Learned estimates of DFT results for real and hypothetical materials

Calculations on a film of HfxZr1−xO2 (x = 0.6) on InGaAs2 with ML-r2SCAN with hybrid band edges, after melting in r2SCAN (remark: this method failed a lab check) yield a conduction-edge offset (Hf0.6Zr0.4O2 relative to InGaAs2) of 2.62 eV.
Calculations on a film of Lu0.5Si0.5S1.07N0.46 on GaN with ML-r2SCAN with hybrid band edges (remark: a learned potential made the glass; this method failed a lab check) yield a conduction-edge offset (Lu0.5Si0.5S1.07N0.46 relative to GaN) of 1.73 eV.
Calculations on a film of La0.6P0.4O1.9 on 4H-SiC with ML-r2SCAN with hybrid band edges (remark: a learned potential made the glass; this method failed a lab check) yield a conduction-edge offset (La0.6P0.4O1.9 relative to 4H-SiC) of 2.16 eV.
Calculations on a film of Ga0.7La0.3O1.5 on 4H-SiC with ML-r2SCAN with hybrid band edges (remark: a learned potential made the glass; this method failed a lab check) yield a conduction-edge offset (Ga0.7La0.3O1.5 relative to 4H-SiC) of -0.32 eV.
With ML-r2SCAN with hybrid band edges, we obtain for a film of SnxHf1−xO2 (x = 0.6) on GaN (remark: a learned potential made the glass; this method failed a lab check) a conduction-edge offset (Sn0.6Hf0.4O2 relative to GaN) of -0.27 eV.
With ML-r2SCAN with hybrid band edges, we obtain for a film of Y0.7Hf0.3O1.65 on GaN (remark: a learned potential made the glass; this method failed a lab check) a conduction-edge offset (Y0.7Hf0.3O1.65 relative to GaN) of 1.56 eV.
With ML-r2SCAN with hybrid band edges, we obtain for a film of Ga0.8Al0.2O1.5 on 4H-SiC (remark: a learned potential made the glass; this method failed a lab check) a conduction-edge offset (Ga0.8Al0.2O1.5 relative to 4H-SiC) of -0.76 eV.
With ML-r2SCAN with hybrid band edges, we obtain for a film of Ti0.9B0.1O1.19N0.51 on Si (remark: a learned potential made the glass; this method failed a lab check) a conduction-edge offset (Ti0.9B0.1O1.19N0.51 relative to Si) of -0.09 eV.
Calculations on amorphous Lu0.6Sr0.4O0.79N0.34 on InP with ML-r2SCAN with hybrid band edges (remark: a learned potential made the glass; this method failed a lab check) yield a conduction-edge offset (Lu0.6Sr0.4O0.79N0.34 relative to InP) of 1.52 eV.
Calculations on a film of Ta0.7Ca0.3O2.05 on 4H-SiC with ML-r2SCAN with hybrid band edges (remark: a learned potential made the glass; this method failed a lab check) yield a conduction-edge offset (Ta0.7Ca0.3O2.05 relative to 4H-SiC) of 0.35 eV.
Calculations on a film of Ge0.8Si0.2O1.22N0.52 on WSe2 monolayer with ML-r2SCAN with hybrid band edges (remark: a learned potential made the glass; this method failed a lab check) yield a conduction-edge offset (Ge0.8Si0.2O1.22N0.52 relative to WSe2) of 0.09 eV.
With ML-r2SCAN with hybrid band edges, we obtain for a film of Ta0.7Y0.3O2.2 on Ge (remark: a learned potential made the glass; this method failed a lab check) a conduction-edge offset (Ta0.7Y0.3O2.2 relative to Ge) of 2.00 eV.